Estimates from a network trained on simulations for materials that may not exist (not simulated directly)

[ML-hybrid DFT (HSE06)] Fr2PCl7 [Fm-3m, No. 225]: high-frequency dielectric constant = 3.11
[ML-r2SCAN+rVV10 with HSE06 band edges] orthorhombic IrGe (011)/orthorhombic ZrGeTe4 (010) Schottky contact (remark: this method failed a lab check): electron barrier height = 0.44 eV